# Output of a DFT surrogate for possibly hypothetical materials (not simulated directly)

ML-r2SCAN shifted to the HSE06 gap predicts that LiCa2YPb2O8 [P-1] has a refractive index at long wavelengths of 2.05.
ML-r2SCAN shifted to the HSE06 gap gives HgCd4S5 [I-4] a refractive index at long wavelengths of 2.39.
ML-r2SCAN shifted to the HSE06 gap predicts that TiSc3Ag3S8 [R-3m] has a refractive index at long wavelengths of 2.85.
ML-r2SCAN+U shifted to the HSE06 gap gives SrBaFeP2O8 [P-1] a refractive index at long wavelengths of 1.70.
ML-r2SCAN shifted to the HSE06 gap gives CrBi2S6 [Aea2] a refractive index at long wavelengths of 3.48.
ML-r2SCAN+rVV10 shifted to the HSE06 gap gives RbBeInCl4 [P21/m] a refractive index at long wavelengths of 1.83.
ML-r2SCAN shifted to the HSE06 gap predicts that GeTi2O5 [Pbam] has a refractive index at long wavelengths of 2.34.
ML-r2SCAN+rVV10 shifted to the HSE06 gap gives Fr2TeI4Cl2 [I4/mmm] a refractive index at long wavelengths of 2.35.
ML-r2SCAN shifted to the HSE06 gap with spin–orbit coupling predicts that PbIPH6Br3 [Pm] has a refractive index at long wavelengths of 2.14.
ML-r2SCAN+rVV10 shifted to the HSE06 gap gives N2H8Ca4O13 [P-1] a refractive index at long wavelengths of 1.62.
ML-r2SCAN shifted to the HSE06 gap gives Ca2Dy2Ge3S10O [C2/m] a refractive index at long wavelengths of 2.33.
ML-r2SCAN shifted to the HSE06 gap gives Ga2Hf6YN11 [Cc] a refractive index at long wavelengths of 2.70.
ML-r2SCAN+U shifted to the HSE06 gap predicts that W8Pb5Ba3O24 [Imm2] has a refractive index at long wavelengths of 2.69.
ML-r2SCAN+rVV10 shifted to the HSE06 gap gives ScTl2SbTe4 [P2/m] a refractive index at long wavelengths of 4.25.
ML-r2SCAN+rVV10 shifted to the HSE06 gap predicts that Al2NpAcP15S6 [I4/mmm] has a refractive index at long wavelengths of 2.60.
ML-r2SCAN+rVV10 shifted to the HSE06 gap predicts that PtSr2Cl8 [C2/m] has a refractive index at long wavelengths of 1.92.